- amorphous Ca<sub>0.4</sub>Zn<sub>0.6</sub>O on top of 1L-WSe<sub>2</sub>: ML-r2SCAN with hybrid band edges (remark: a learned potential made the glass; this method failed a lab check) electron barrier 1.1 eV
- amorphous B<sub>0.7</sub>Sc<sub>0.3</sub>O<sub>1.5</sub> on top of 4H-SiC: ML-r2SCAN with hybrid band edges (remark: a learned potential made the glass; this method failed a lab check) electron barrier 2.2 eV
- amorphous Mg<sub>0.1</sub>Be<sub>0.9</sub>O on top of GaN: ML-r2SCAN with hybrid band edges (remark: a learned potential made the glass; this method failed a lab check) electron barrier 2.9 eV
- amorphous Ti<sub>0.9</sub>Ta<sub>0.1</sub>O<sub>2.05</sub> on top of GaN: ML-r2SCAN with hybrid band edges (remark: a learned potential made the glass; this method failed a lab check) electron barrier 0.7 eV
- amorphous Ba<sub>0.7</sub>Al<sub>0.3</sub>O<sub>1.15</sub> on top of 1L-MoTe<sub>2</sub>: ML-r2SCAN with hybrid band edges (remark: a learned potential made the glass; this method failed a lab check) electron barrier 2.8 eV
- amorphous Sc<sub>0.7</sub>Mg<sub>0.3</sub>O<sub>1.35</sub> on top of 1L-MoTe<sub>2</sub>: ML-r2SCAN with hybrid band edges (remark: a learned potential made the glass; this method failed a lab check) electron barrier 2.6 eV
- amorphous Hf<sub>0.6</sub>Nb<sub>0.4</sub>O<sub>2.2</sub> on top of 4H-SiC: ML-r2SCAN with hybrid band edges (remark: a learned potential made the glass; this method failed a lab check) electron barrier 0.1 eV
- amorphous B<sub>0.8</sub>Nb<sub>0.2</sub>O<sub>1.7</sub> on top of GaN: ML-r2SCAN with hybrid band edges (remark: a learned potential made the glass; this method failed a lab check) electron barrier 2.0 eV
- amorphous Ga<sub>0.6</sub>Y<sub>0.4</sub>O<sub>1.5</sub> on top of InGaAs<sub>2</sub>: ML-r2SCAN with hybrid band edges (remark: a learned potential made the glass; this method failed a lab check) electron barrier 1.6 eV
- amorphous Ti<sub>0.8</sub>Hf<sub>0.2</sub>Se<sub>1.45</sub>N<sub>0.36</sub> on top of 1L-WSe<sub>2</sub>: ML-r2SCAN with hybrid band edges (remark: a learned potential made the glass; this method failed a lab check) electron barrier 0.1 eV
- amorphous Y<sub>0.9</sub>Si<sub>0.1</sub>O<sub>1.55</sub> on top of 1L-WSe<sub>2</sub>: ML-r2SCAN with hybrid band edges (remark: a learned potential made the glass; this method failed a lab check) electron barrier 2.8 eV
- amorphous BN<sub>0.27</sub>O<sub>1.09</sub> on top of 1L-WS<sub>2</sub>: ML-r2SCAN with hybrid band edges (remark: a learned potential made the glass; this method failed a lab check) electron barrier 3.0 eV
- amorphous GeO2 on In2AsP: ML-r2SCAN with hybrid band edges (remark: a learned potential made the glass; this method failed a lab check) electron barrier 1.9 eV
- amorphous Nd<sub>0.8</sub>Hf<sub>0.2</sub>O<sub>1.6</sub> on top of GaN: ML-r2SCAN with hybrid band edges (remark: a learned potential made the glass; this method failed a lab check; 4f levels left out) electron barrier 1.5 eV
- amorphous Ti<sub>0.9</sub>Nb<sub>0.1</sub>O<sub>2.05</sub> on top of GaN: ML-r2SCAN with hybrid band edges (remark: a learned potential made the glass; this method failed a lab check) electron barrier 0.6 eV
- amorphous Nd<sub>2</sub>Hf<sub>2</sub>O<sub>7</sub> on top of GaN: ML-r2SCAN with hybrid band edges (remark: a learned potential made the glass; this method failed a lab check; 4f levels left out) electron barrier 1.7 eV